Output of a DFT surrogate for known or invented materials.

Task: estimate the ML-r2SCAN meta-GGA result for a (010)-oriented MoFe5 surface (Amm2).
Answer: surface energy 2.50 J/m2

Q: What does ML-r2SCAN+rVV10 give for the (010) surface of Ba2LaInSe5 (Cmc21)?
A: The surface energy is 0.55 J/m2.